Estimates, from a fitted model

The ML-estimated refractive index of Ge0.2Ti0.8O2 lies near 2.4.
entry: Sr5As2O10 | ML-estimated refractive index | 1.75
So the ML-estimated optical refractive index of Nd2CdO4 (neodymium cadmium oxide) (space group Pnma) is 2.14.